Approximate values: calculated results with some random noise added.

Q: What is the approximate HSE06 valence band discontinuity ΔEv (positive if higher in In₀.₅Ga₀.₅P) for the In₀.₅Ga₀.₅P/GaAs(001) interface? A: -0.19 eV.
The approximate r²SCAN+rVV10 with HSE06 band edges number for the conduction band discontinuity ΔEc (positive if higher in TcP₃) of the orthorhombic TcP₃(100)/indium monoselenide (0001) [P-6m2] heterointerface is about -0.16 eV.
For the Cu Σ11(113) grain boundary with C at interstitial site 2 and C substituted at the loose site in a 4-fold supercell, the ΔE_seg per defect at the approximate r2SCAN level of theory is about -0.37 eV.
Our approximate HSE06 estimate of the (0/−) defect level below the bottom of the conduction band for a pair made of Nb at the Mo position and H in an interstitial position in molybdenite (MoS₂) (P6₃/mmc, No. 194) (remark: at or just beyond a band edge in HSE06) is -0.2 eV.
For the Eb (neutral defects, positive means attraction) for a pair made of Mg at the Ga position and Se at the As position in cubic GaAs, the approximate HSE06 value is 2.57 eV.
System: Zr migration by the vacancy mechanism in Al (Fm-3m, fcc, on Al's site, paired with a vacancy of Al); functional: approximate r2SCAN; E_bind of the vacancy-impurity complex (attractive if > 0): about 0.1 eV.
The predicted upper bound on the migration barrier in the (1 0 0) plane for B migration by the interstitial mechanism in ZrO2 (P21/c, monoclinic, charge +3), using approximate r2SCAN, is about 1.4 eV.
The conduction band discontinuity ΔEc (positive if higher in MgAl₂O₄) that approximate r²SCAN+rVV10 with HSE06 band edges assigns to the cubic magnesium aluminate (100)/cubic silver bromide (100) heterointerface is about 3.04 eV.
With the approximate HSE06 functional, the highest solute-jump saddle-point energy Esp for Te-vacancy-assisted migration of Te-site As in zinc-blende CdTe (q=+1) works out to 1.6 eV.
Approximate r2SCAN | O-vacancy-assisted migration of O-site F in hexagonal La₂O₃ (q=+1) (remark: At the highest saddle the closed shell isn't the lowest electronic state; In r2SCAN a state with 2 unpaired electrons is lower at the lowest form or the saddle, and no path was calculated in it) | migration barrier within the (0 0 1) plane | 1.79 eV
